Properties predicted by machine learning for possibly hypothetical materials (not first-principles results):

compound & symmetry & system & method & formation enthalpy [eV] \\
\hline
orthorhombic ScPdCu$_3$ & Cmmm & neutral Pd vacancy ($\mathrm{V_{Pd}}$), Pd-rich & ML-r2SCAN meta-GGA & 2.06 \\
orthorhombic PbSn$_3$O$_8$ & Pna2$_1$ & neutral Pb vacancy ($\mathrm{V_{Pb}}$), Pb-rich & ML-r2SCAN meta-GGA & 8.73 \\
Ca2YSbO6 & P21/c & neutral Sb vacancy, Sb-rich & ML-r²SCAN+rVV10 & 12.14 \\
tetragonal Al$_2$In$_2$SnSb$_2$Te & I$\bar{4}$ & neutral Al vacancy ($\mathrm{V_{Al}}$), Al-rich & ML-r2SCAN meta-GGA & 1.91 \\
hexagonal Na$_3$YSi$_2$O$_7$ & P6$_3$ & neutral O vacancy ($\mathrm{V_{O}}$), O-rich & ML-r2SCAN meta-GGA & 6.02 \\
triclinic Ti$_3$MoN$_5$ & P$\bar{1}$ & neutral N vacancy ($\mathrm{V_{N}}$), N-rich & ML-r2SCAN meta-GGA & 1.82 \\
monoclinic GeNbTe$_6$ & C2/m & neutral Ge vacancy ($\mathrm{V_{Ge}}$), Ge-rich & ML-r²SCAN+rVV10 & 0.95 \\
hexagonal CaHf$_3$Cu$_7$P$_6$ & P6$_3$/mmc & neutral Cu vacancy ($\mathrm{V_{Cu}}$), Cu-rich & ML-r2SCAN meta-GGA & -0.02 \\
Al4SiO8 & C2/m & neutral Si vacancy, Si-rich & ML-r2SCAN meta-GGA & 14.64 \\
cubic SrRuO$_3$ & Pm$\bar{3}$m & neutral O vacancy ($\mathrm{V_{O}}$), O-rich & ML-r2SCAN meta-GGA & 3.60 \\
tetragonal MnFeY$_6$ & P4/mmm & neutral Fe vacancy ($\mathrm{V_{Fe}}$), Fe-rich & ML-r2SCAN meta-GGA & 0.57 \\
rhombohedral Ba$_3$TeO$_6$ & R3 & neutral O vacancy ($\mathrm{V_{O}}$), O-rich & ML-r2SCAN meta-GGA & 3.34 \\
orthorhombic TiCuSi & Pnma & neutral Ti vacancy ($\mathrm{V_{Ti}}$), Ti-rich & ML-r2SCAN meta-GGA & 2.98 \\
monoclinic MnAl$_4$CuH$_2$O$_8$ & P2$_1$/c & neutral O vacancy ($\mathrm{V_{O}}$), O-rich & ML-r2SCAN meta-GGA & 4.82 \\
triclinic Hf$_7$TiO$_{16}$ & P$\bar{1}$ & neutral Ti vacancy ($\mathrm{V_{Ti}}$), Ti-rich & ML-r2SCAN meta-GGA & 14.54 \\
monoclinic Ni$_7$Sn$_8$ & P2/m & neutral Ni vacancy ($\mathrm{V_{Ni}}$), Ni-rich & ML-r2SCAN meta-GGA & 0.70 \\